Surrogate-model predictions

Within ML-r2SCAN+rVV10, a film of face-centered cubic Pd(111) on trigonal Ni$_2$In$_3$(01$\bar{1}$1) is found to have a W$_{sep}$ of 3.06 J m⁻².
a film of hexagonal YSi$_2$(11$\bar{2}$0) on orthorhombic LaRh(001) was studied in ML-r2SCAN+rVV10, where its W$_{sep}$ equals 2.34 J m⁻².
a film of SiO$_2$(100) (I$\bar{4}$2d) on tetragonal BaSe$_3$(001) was studied in ML-r2SCAN+rVV10, where its W$_{sep}$ equals 1.6 J m⁻².
Within ML-r2SCAN+rVV10, a film of hexagonal Cd(0001) on cubic SrPd$_2$(100) is found to have a W$_{sep}$ of 1.98 J m⁻².
a film of orthorhombic NaAlF$_4$(010) on chalcopyrite CaGeN$_2$(110) was studied in ML-r2SCAN+rVV10, where its W$_{sep}$ equals 0.65 J m⁻².
Fm-3m Pt(100) on I4/mmm Mn2Au(001) was studied in ML-r2SCAN+rVV10, where its W$_{sep}$ equals 4.84 J m⁻².
a film of orthorhombic Ir$_3$Si$_4$(100) on hexagonal Ti(10$\bar{1}$0) was studied in ML-r2SCAN+rVV10, where its W$_{sep}$ equals 4.47 J m⁻².
Within ML-r2SCAN+rVV10, a film of trigonal Ni$_2$In$_3$(10$\bar{1}$0) on trigonal Ag$_2$BaS$_2$(10$\bar{1}$1) (remark: this method failed a lab check: work of separation) is found to have a W$_{sep}$ of 1.06 J m⁻².